At the ML-r²SCAN level, amorphous SiO2/HfO2 with a mixed-oxide dipole layer (75% Zr, 25% Ge) (remark: a learned potential made the glass; this method failed a lab check; the HfO2 is largely crystalline) shows a Vth change of -0.09 V.
At the ML-r²SCAN level, amorphous SiO2/HfO2 with a mixed-oxide dipole layer (75% Sc, 25% Sm) (remark: a learned potential made the glass; this method failed a lab check; the HfO2 is largely crystalline) shows a Vth change of -0.22 V.
At the ML-r²SCAN level, an amorphous SiO2–HfO2 dielectric stack whose Ce–Ta–O interlayer contains 10.9×10¹⁴ cations per square centimetre (50% Ce and 50% Ta) (remark: a learned potential made the glass; this method failed a lab check; the HfO2 is largely crystalline) shows a Vth change of -0.44 V.
According to ML-r²SCAN, amorphous SiO2/HfO2 with a mixed-oxide dipole layer (75% La, 25% P) (remark: a learned potential made the glass; this method failed a lab check; the HfO2 is largely crystalline) has a Vth change of -0.56 V.
At the ML-r²SCAN level, amorphous SiO2/HfO2 with an oxide layer of Gd, at 10.9×10¹⁴ cations/cm² (remark: a learned potential made the glass; this method failed a lab check; the HfO2 is largely crystalline) shows a Vth change of -0.45 V.
At the ML-r²SCAN level, amorphous SiO2/HfO2 with a mixed-oxide dipole layer (75% Al, 25% Ga) (remark: a learned potential made the glass; this method failed a lab check; the HfO2 is largely crystalline) shows a Vth change of 0.20 V.
At the ML-r²SCAN level, amorphous SiO2/HfO2 with an oxide layer of 75% Ta and 25% Ho (remark: a learned potential made the glass; this method failed a lab check; the HfO2 is largely crystalline) shows a Vth change of -0.13 V.
At the ML-r²SCAN level, amorphous SiO2/HfO2 with an oxide layer of 75% Tb and 25% Ag (remark: a learned potential made the glass; this method failed a lab check; the HfO2 is largely crystalline) shows a Vth change of -0.70 V.
According to ML-r²SCAN, amorphous SiO2/HfO2 with a mixed-oxide dipole layer (75% Dy, 25% Ho) (remark: a learned potential made the glass; this method failed a lab check; the HfO2 is largely crystalline) has a Vth change of -0.37 V.
At the ML-r²SCAN level, amorphous SiO2/HfO2 with a mixed-oxide dipole layer (75% Ti, 25% P) (remark: a learned potential made the glass; this method failed a lab check; the HfO2 is largely crystalline) shows a Vth change of -0.21 V.
At the ML-r²SCAN level, an amorphous SiO2–HfO2 dielectric stack whose Ta–Sr–O interlayer contains 10.9×10¹⁴ cations per square centimetre (50% Ta and 50% Sr) (remark: a learned potential made the glass; this method failed a lab check; the HfO2 is largely crystalline) shows a Vth change of -0.66 V.
At the ML-r²SCAN level, amorphous SiO2/HfO2 with a mixed-oxide dipole layer (50% Ag, 50% La) (remark: a learned potential made the glass; this method failed a lab check; the HfO2 is largely crystalline) shows a Vth change of -0.87 V.
At the ML-r²SCAN level, amorphous SiO2/HfO2 with an oxide layer of 75% Ge and 25% Al (remark: a learned potential made the glass; this method failed a lab check; the HfO2 is largely crystalline) shows a Vth change of 0.02 V.
According to ML-r²SCAN, amorphous SiO2/HfO2 with a mixed-oxide dipole layer (75% Pb, 25% Tc) (remark: a learned potential made the glass; this method failed a lab check; the HfO2 is largely crystalline) has a Vth change of -0.72 V.
At the ML-r²SCAN level, amorphous SiO2/HfO2 with a mixed-oxide dipole layer (75% V, 25% Ge) (remark: a learned potential made the glass; this method failed a lab check; the HfO2 is largely crystalline) shows a Vth change of -0.19 V.
According to ML-r²SCAN, amorphous SiO2/HfO2 with a mixed-oxide dipole layer (75% La, 25% Ca) (remark: a learned potential made the glass; this method failed a lab check; the HfO2 is largely crystalline) has a Vth change of -0.74 V.
At the ML-r²SCAN level, amorphous SiO2/HfO2 with a mixed-oxide dipole layer (75% Na, 25% Ge) (remark: a learned potential made the glass; this method failed a lab check; the HfO2 is largely crystalline) shows a Vth change of -1.22 V.
According to ML-r²SCAN, amorphous SiO2/HfO2 with a mixed-oxide dipole layer (75% Na, 25% Gd) (remark: a learned potential made the glass; this method failed a lab check; the HfO2 is largely crystalline) has a Vth change of -1.35 V.
At the ML-r²SCAN level, amorphous SiO2/HfO2 with a mixed-oxide dipole layer (75% Nd, 25% Ga) (remark: a learned potential made the glass; this method failed a lab check; the HfO2 is largely crystalline) shows a Vth change of -0.46 V.
At the ML-r²SCAN level, amorphous SiO2/HfO2 with an oxide layer of 50% P and 50% U (remark: a learned potential made the glass; this method failed a lab check; the HfO2 is largely crystalline) shows a Vth change of -0.45 V.
According to ML-r²SCAN, amorphous SiO2/HfO2 with a mixed-oxide dipole layer (75% Mo, 25% Ta) (remark: a learned potential made the glass; this method failed a lab check; the HfO2 is largely crystalline) has a Vth change of -0.27 V.
At the ML-r²SCAN level, amorphous SiO2/HfO2 with a mixed-oxide dipole layer (50% Mg, 50% Tc) (remark: a learned potential made the glass; this method failed a lab check; the HfO2 is largely crystalline) shows a Vth change of -0.30 V.
At the ML-r²SCAN level, amorphous SiO2/HfO2 with a mixed-oxide dipole layer (50% Ba, 50% Na) (remark: a learned potential made the glass; this method failed a lab check; the HfO2 is largely crystalline) shows a Vth change of -1.50 V.
According to ML-r²SCAN, amorphous SiO2/HfO2 with a mixed-oxide dipole layer (50% Mo, 50% Y) (remark: a learned potential made the glass; this method failed a lab check; the HfO2 is largely crystalline) has a Vth change of -0.26 V.